Estimates from a network trained on simulations for known or invented materials (not simulated directly):

We ran ML-HSE06 hybrid DFT on Co4Se9 (I23, No. 197) and found that its predicted VBM–CBM gap is 0.00 eV.
We ran ML-HSE06 hybrid DFT on Zr3Nb3Bi2O14F5 (Cc) and found that its predicted VBM–CBM gap is 4.46 eV.
We ran ML-HSE06 hybrid DFT on Cs2Ca4SiAs2 (P-3m1) and found that its predicted VBM–CBM gap is 1.27 eV.
When BaCuScTe2S (Cmcm, No. 63) is calculated with ML-HSE06+D3, the predicted VBM–CBM gap is 0.97 eV.
We ran ML-GW (G0W0@r²SCAN) on Mg3AsN (Pm-3m, No. 221) and found that its predicted VBM–CBM gap is 2.73 eV.
We ran ML-HSE06 hybrid DFT on SnBi3Sb4 (Amm2, No. 38) and found that its predicted VBM–CBM gap is 0.00 eV.
We ran ML-HSE06 hybrid DFT on C26H30Cu2N16O6 (P-1, No. 2) and found that its predicted VBM–CBM gap is 3.18 eV.
We ran ML-HSE06 hybrid DFT on BaTaF7 (P21/m) and found that its predicted VBM–CBM gap is 7.92 eV.